{"formula": "Ba₇Ge₃Sb₂Pt₃O₂₅", "sg": "P2₁/m, #11", "xc": "ML-r2SCAN", "CBM effective mass [mₑ]": 9.2}
{"formula": "K2CaThF8", "sg": "I-4m2", "xc": "ML-r2SCAN", "CBM effective mass [mₑ]": 10.3}
{"formula": "Rb₃ZrF₇", "sg": "Cm, #8", "xc": "ML-r2SCAN", "CBM effective mass [mₑ]": 0.66}
{"formula": "SrPb2S3", "sg": "C2/m", "xc": "ML-r2SCAN+rVV10", "CBM effective mass [mₑ]": 0.31}
{"formula": "AlRuSbO₆", "sg": "P4₂nm, #102", "xc": "ML-r2SCAN", "CBM effective mass [mₑ]": 6.1}
{"formula": "Na2Cu3(SeO3)4·2H2O", "sg": "C2/c", "xc": "ML-r2SCAN+rVV10", "CBM effective mass [mₑ]": 15.6}
{"formula": "CuP2O6", "sg": "P-1", "xc": "ML-r2SCAN", "CBM effective mass [mₑ]": 19.0}
{"formula": "C₂₆H₃₀N₄S₄", "sg": "P1̄, #2", "xc": "ML-r2SCAN+rVV10", "CBM effective mass [mₑ]": 4.6}
{"formula": "LiCa₂Ta₂N₅", "sg": "P2₁, #4", "xc": "ML-r2SCAN", "CBM effective mass [mₑ]": 0.95}
{"formula": "NaBiO₂", "sg": "R3̄m, #166", "xc": "ML-r2SCAN+U", "CBM effective mass [mₑ]": 0.38}
{"formula": "B₁₀H₁₀Br₂", "sg": "P2₁, #4", "xc": "ML-r2SCAN+rVV10", "CBM effective mass [mₑ]": 3.0}
{"formula": "SmScSe₃", "sg": "Pnma, #62", "xc": "ML-r2SCAN+rVV10", "CBM effective mass [mₑ]": 0.82}
{"formula": "Ge₃AuF₉", "sg": "Cc, #9", "xc": "ML-r2SCAN+U", "CBM effective mass [mₑ]": 3.7}
{"formula": "CaPoO₃", "sg": "Fm3̄m, #225", "xc": "ML-r2SCAN", "CBM effective mass [mₑ]": 0.52}
{"formula": "LiAgSc₂O₄", "sg": "P3̄m1, #164", "xc": "ML-r2SCAN", "CBM effective mass [mₑ]": 1.06}
{"formula": "AgNaHgI4", "sg": "P222", "xc": "ML-r2SCAN+rVV10", "CBM effective mass [mₑ]": 0.38}
{"formula": "C₂₁H₂₈Cl₆O₃", "sg": "P1, #1", "xc": "ML-r2SCAN+rVV10", "CBM effective mass [mₑ]": 10.5}
{"formula": "zinc hexafluorostannate", "sg": "Fm3̄m, #225", "xc": "ML-r2SCAN", "CBM effective mass [mₑ]": 0.49}
{"formula": "CaBa₂P₂", "sg": "P3̄m1, #164", "xc": "ML-r2SCAN", "CBM effective mass [mₑ]": 0.51}
{"formula": "Ag₂AlBO₄", "sg": "P4̄2m, #111", "xc": "ML-r2SCAN", "CBM effective mass [mₑ]": 0.43}
{"formula": "CsRbLiAlF₆", "sg": "Pnma, #62", "xc": "ML-r2SCAN", "CBM effective mass [mₑ]": 0.52}
{"formula": "YScTlFeO₆", "sg": "I4̄m2, #119", "xc": "ML-r2SCAN", "CBM effective mass [mₑ]": 0.54}
{"formula": "Ba₂H₂BrCl", "sg": "P4mm, #99", "xc": "ML-r2SCAN", "CBM effective mass [mₑ]": 0.54}
{"formula": "Si₁₀H₁₁NOS", "sg": "P1̄, #2", "xc": "ML-r2SCAN+rVV10", "CBM effective mass [mₑ]": 1.75}
{"formula": "ZnLi₂O₄·4H₂O", "sg": "P3₁21, #152", "xc": "ML-r2SCAN+rVV10", "CBM effective mass [mₑ]": 0.60}
{"formula": "Cs₂ZrMo₃O₁₂", "sg": "C2/c, #15", "xc": "ML-r2SCAN", "CBM effective mass [mₑ]": 3.5}
{"formula": "Mg8Cd3SnS12", "sg": "P1", "xc": "ML-r2SCAN", "CBM effective mass [mₑ]": 0.45}
{"formula": "SrCaLu₂O₅", "sg": "Cmcm, #63", "xc": "ML-r2SCAN, without spin-orbit coupling, over all directions", "CBM effective mass [mₑ]": 0.68}
{"formula": "BaSnRuO₅", "sg": "R3̄m, #166", "xc": "ML-r2SCAN", "CBM effective mass [mₑ]": 5.3}
{"formula": "K₂PbS₂", "sg": "P2₁/c, #14", "xc": "ML-r2SCAN+rVV10", "CBM effective mass [mₑ]": 0.76}
{"formula": "Rb2Tl4Pd3I6Br12", "sg": "P21", "xc": "ML-r2SCAN+rVV10", "CBM effective mass [mₑ]": 0.86}
{"formula": "BaHgLi₂Te₂F₂", "sg": "P4mm, #99", "xc": "ML-r2SCAN", "CBM effective mass [mₑ]": 0.275}